A fitted model's guesses (not first-principles results).

compound  method  remark  volumetric mass density [g/cm³]
amorphous silicon aluminum zirconium oxide (Al/(Si+Al+Zr) = 0.35, Zr/(Si+Al+Zr) = 0.06)  ML-r²SCAN+rVV10  a learned potential made the glass  2.62
amorphous Si96Al4 oxynitride with 23% N  ML-r²SCAN+rVV10  a learned potential made the glass  2.47
amorphous hafnium aluminum titanium oxide (Al/(Hf+Al+Ti) = 0.35, Ti/(Hf+Al+Ti) = 0.28)  ML-r²SCAN+rVV10  a learned potential made the glass  6.08
a-Se-Sb-Mo (27 at.% Sb and 4 at.% Mo, balance Se)  ML-r²SCAN+rVV10  a learned potential made the glass  5.02
amorphous magnesium bismuth yttrium oxide (Bi/(Mg+Bi+Y) = 0.29, Y/(Mg+Bi+Y) = 0.2)  ML-r²SCAN+rVV10  a learned potential made the glass  5.75
Co-Si-Na-Ta metallic glass (14 at.% Si, 11 at.% Na and 7 at.% Ta, balance Co)  ML-r2SCAN  a learned potential made the glass  7.67
a-SiBON (32.5 at.% Si, 4.4 at.% B, 46.1 at.% O and 17 at.% N)  ML-r²SCAN+rVV10  a learned potential made the glass  2.39
amorphous lanthanum titanium aluminum hafnium oxide (La<sub>0.76</sub>Ti<sub>0.14</sub>Al<sub>0.07</sub>Hf<sub>0.03</sub>O<sub>1.585</sub>)  ML-r²SCAN+rVV10  a learned potential made the glass  5.94